* In0.1875Al0.6875Ga0.125N/Al0.5Ga0.5N heterostructure, (0001) orientation, at the in-plane lattice constant of GaN: ML-HSE06+SOC (remark: this method failed a lab check) valence band lineup (first layer measured from the second layer) 0.05 eV
* AgTl2RbCl4 in Cmcm: ML-r2SCAN+rVV10 predicted band-gap energy 2.95 eV
* RbCu3Te2 in P-3m1, (0001) surface: ML-r2SCAN+rVV10 ionization energy 2.69 eV
* amorphous silicon strontium oxide (Sr/(Si+Sr) = 0.41): an ML model of a learned potential specific mass 3.30 g/cc
* GaWRu2 (331) in Fm-3m: ML-r²SCAN work function Φ 4.68 eV
* R-3c GaBO3(10-11) on Fd-3m Si(110), fit 2: ML-r2SCAN+rVV10 (remark: this method failed a lab check) work of interfacial separation 1.47 J m-2
* β-AlIn0.25Ga0.75O3/β-Al1.25In0.25Ga0.5O3 heterostructure, (001) orientation, at the in-plane lattice constant of β-Al1.25In0.5Ga0.25O3: an ML model of a dielectric-dependent hybrid+SOC (remark: this method failed a lab check) valence band lineup (first layer measured from the second layer) 0.09 eV
* amorphous La0.8Pm0.2O1.5/InGaAs2 stack: ML-r2SCAN with hybrid band edges (remark: a learned potential made the glass; this method failed a lab check; 4f levels left out) conduction band lineup (insulator measured from the semiconductor) 2.67 eV
* PdNiSb6 in C2/m: ML-r2SCAN+rVV10 ħω_p 3.50 eV
* ZnFeGd2As2O2 in P-4m2: ML-r²SCAN ħω_p 1.39 eV
* Hg0.0625Mg0.9375S0.375Se0.625/ZnS0.25Se0.0625Te0.6875 heterostructure, (001) orientation, at the in-plane lattice constant of MgSe0.875Te0.125: ML-HSE06+SOC (remark: this method failed a lab check) valence band lineup (first layer measured from the second layer) -1.45 eV
* amorphous LuTmO3/single-layer WS2 stack: ML-r2SCAN with hybrid band edges (remark: a learned potential made the glass; this method failed a lab check; 4f levels left out) conduction band lineup (insulator measured from the semiconductor) 2.88 eV
* InScP2O8 in I-4m2: ML-r²SCAN shear modulus μ 78 GPa
* β-Al1.5Ga0.5O3/β-Al0.5In0.25Ga1.25O3 heterostructure, (010) orientation, at the in-plane lattice constant of β-Al0.25Ga1.75O3: an ML model of a dielectric-dependent hybrid+SOC (remark: this method failed a lab check) valence band lineup (first layer measured from the second layer) -0.24 eV
* MoNbBa5O8 in C2/c: ML-HSE06 predicted band-gap energy 0.64 eV
* Pt8NiCu4Co in Fm-3m: ML-r²SCAN direction-averaged coefficient of linear thermal expansion (CLTE) at 300 K 10.7 ×10⁻⁶ K⁻¹